# Neural-network predictions

La2Al2In2Ni3Rh (C2/m, monoclinic) by ML-r2SCAN meta-GGA => plasma energy 3.62 eV
V2GeN (P6_3/mmc, hexagonal) by ML-r2SCAN meta-GGA => plasma energy 3.64 eV